Machine-learning estimates, not calculations

{"compound": "HfO₂ (hafnia)", "space_group": "No. 29", "system": "nitrogen-aluminum pair (Nᵢ–Al_Hf)", "method": "surrogate HSE06 hybrid DFT", "binding energy (positive if they attract) (Al_Hf(-1) + N_i(-1) → Al_Hf–N_i(-2)) [eV]": 0.13}